These calculated values have been blurred a little, so none is exact

Q: What does approximate HSE06 give for one W atom in place of a host Hf atom adjacent to C at a site normally held by O in HfZrO4 in Pc (an ordered alloy) (remark: the host may rearrange around C_O–W_Hf(+6); C_O–W_Hf(+6) may not be converged; the host may rearrange around C_O(+4))?
A: The association energy for C_O(+4) + W_Hf(+2) → C_O–W_Hf(+6) is 0.14 eV.

Task: estimate the approximate HSE06 result for substitutional tantalum on the zirconium sublattice next to a V_O vacancy in monoclinic ZrO2.
Answer: energy released by the reaction Ta_Zr(0) + v_O(-1) + 2 e⁻ → Ta_Zr–v_O(-3) 0.73 eV

Task: estimate the approximate HSE06 result for a single Si vacancy paired with the V_Si defect at nearest-neighbour distance in Si-I.
Answer: fixed-charge binding energy (q = -2) 2.4 eV

Task: estimate the approximate HSE06 result for a vacancy left by a missing Ge atom with a single S atom replacing Ge as its nearest neighbour in germanium.
Answer: defect-pair binding energy for S_Ge(+1) + v_Ge(-2) → S_Ge–v_Ge(-1) 2.17 eV

Task: estimate the approximate HSE06 result for the F_O-Y_Al pair in alpha-Al2O3 in R-3c (remark: some electrons of F_O–Y_Al(-2) may be the host's own).
Answer: complex binding energy, F_O(-1) + Y_Al(0) + e⁻ → F_O–Y_Al(-2) 2.13 eV

Task: estimate the approximate HSE06 result for S substituting for N and a vacant N site on neighbouring sites in wurtzite GaN in P63mc.
Answer: binding energy at E_F = mid-gap -0.02 eV

Q: What does approximate HSE06 give for the P_Si-Y_Hf complex in hafnon, HfSiO4?
A: The binding energy (positive if they attract) (P_Si(+1) + Y_Hf(0) → P_Si–Y_Hf(+1)) is 0.54 eV.

Task: estimate the approximate HSE06 result for an empty Si lattice site directly beside Sc occupying one Si site in 4H-SiC in P63mc (remark: Sc_Si–v_Si(-4) may not be converged; Sc_Si–v_Si can rearrange into a lower defect; v_Si can rearrange into a lower defect).
Answer: complex binding energy, Sc_Si(-1) + v_Si(-3) → Sc_Si–v_Si(-4) -1.29 eV

Task: estimate the approximate HSE06 result for the 1NN complex of a single Hf atom replacing Al with Ca substituting for Al in wurtzite AlN.
Answer: complex binding energy for total charge +2 -0.69 eV

Q: What does approximate HSE06 give for a nearest-neighbor pair of a N atom occupying an O site and substitutional Li on the Ga sublattice in β-Ga2O3?
A: The reaction energy gain for Li_Ga(-2) + N_O(0) → Li_Ga–N_O(-2) is -0.22 eV.

Task: estimate the approximate HSE06 result for Mg on Zn's site next to interstitial H in InGaZnO4 in P2/m (an ordered alloy).
Answer: E_B (neutral) 0.31 eV